Surrogate-model predictions

ML-predicted hybrid DFT (HSE06) run on monoclinic HfO2 in P2_1/c, No. 14, (Ni_i–Mn_i) defect complex (remark: shallow levels aren't counted) finished: (+/0) defect level above the top of the valence band = 3.51 eV